Surrogate-model predictions

1. HfO2 in Pca21, Y on Hf's site next to interstitial F: ML-predicted HSE06 binding energy E_b (Y_{Hf}⁻ + F_{i}⁰ ⇌ (Y_{Hf}-F_{i})⁻, positive means attraction) 0.37 eV